Values estimated by a neural network for materials that may not exist (not calculations):

Crystal & Theory & Remark & Young's modulus [GPa] \\
\hline
amorphous Ag$_{0.49}$Al$_{0.14}$Sb$_{0.37}$ & ML-r²SCAN+rVV10 & a learned potential made the glass & 48 \\
amorphous Si44Al39Hf9Zr8 oxide & ML-r²SCAN+rVV10 & a learned potential made the glass & 97 \\
amorphous Pb$_{0.63}$Al$_{0.3}$Zr$_{0.07}$O$_{1.22}$ & ML-r²SCAN+rVV10 & a learned potential made the glass & 44 \\
amorphous Ti$_{0.87}$Al$_{0.13}$O$_{1.94}$ & ML-r²SCAN+rVV10 & a learned potential made the glass & 129 \\
amorphous Ti$_{0.57}$Bi$_{0.43}$O$_{1.785}$ & ML-r²SCAN+rVV10 & a learned potential made the glass & 82 \\
amorphous Co$_{0.72}$Si$_{0.16}$B$_{0.12}$ & ML-r²SCAN & a learned potential made the glass; the modulus is about 15% above a fully relaxed glass's & 177 \\
amorphous Al$_{0.9}$La$_{0.1}$O$_{1.5}$ & ML-r²SCAN+rVV10 & a learned potential made the glass & 139 \\
amorphous Co$_{0.41}$Si$_{0.16}$B$_{0.43}$ & ML-r²SCAN & a learned potential made the glass; the modulus is about 15% above a fully relaxed glass's & 209 \\